Estimates, from a fitted model

For each compound: ML-estimated band-gap energy [eV]; ML-estimated Debye temperature [K]; ML-estimated highest phonon frequency [THz]; ML-estimated temperature of fusion [K]; ML-estimated high-frequency dielectric constant
CsB5SrO9 = 4.64 360 46.6 1174 2.6
BiGaGd4S9 = 2.14 260 11.3 1556 7.5
MgSrBaSb2 = 0.98 212 6.96 1386 9
Ga1.98Fe0.02NiO4 = 3.72 548 22.1 1971 3.7
CeReS4 = 0.85 265 12.5 1540 12
Ce1.99Pr0.01TeO2 = 2.12 273 11.2 2287 5.6
ZnLuY2KS6 = 2.82 277 11.1 1658 5.2
CsSnCl1.94Br1.06 = 2.35 154 3.48 652 4.4
Mg2Ga2Se3Te2 = 2.18 209 10.7 1239 6.7
SrRh2Nb4O14 = 1.66 473 24.8 1657 6.4
Hg3AsS4Br0.99Cl0.01 = 2.43 159 12.1 804 6.8
MgMn4Si3Ag2O12 = 3.98 459 29.1 1471 3.3
KSbTe2 = 0.50 163 4.81 913 13
BaHf0.5Ti0.5O3 = 3.34 482 21.6 2557 4.8
Hg2ZnS3 = 1.34 201 10.2 1208 7.1
GaTaCa4O8 = 4.77 483 23.2 2061 3.7
MgSrBaAs2 = 1.40 251 7.89 1524 7.5
Ho0.08Dy0.92VO3 = 1.59 474 20.0 2464 4.6
SrAg0.1Cu0.9SeF = 2.71 280 9.07 1419 5.1
EuCu2CoBa2O7 = 1.27 346 18.8 1602 6.0
BaLi0.9Na0.1F3 = 10.01 396 12.4 1183 2.4
Dy3BSO9 = 6.34 421 42.4 1757 3.3
selenium disulfide = 2.21 164 12.9 401 5.7
Bi4Ni3Nb2Ba2O16 = 2.30 345 23.4 1574 5.7
EuLu1.3Ho0.7O4 = 2.71 356 17.9 2270 4.2
AlLaBa2O5 = 5.37 362 22.6 2041 3.7
AlSbSe0.15 = 1.52 282 10.4 1217 10
SrCu2Ge0.8Sn0.2Se4 = 1.74 236 8.43 1124 7.5
CaCo2AsV0.98P0.02O8 = 2.18 423 28.6 1362 3.7
Al3NdLa4O12 = 5.77 499 22.9 2154 4.3
HoFe0.2Cr0.8O3 (Pnma, No. 62) = 2.38 509 21.2 2321 4.8
CBiO3 = 3.26 294 42.1 1074 4.5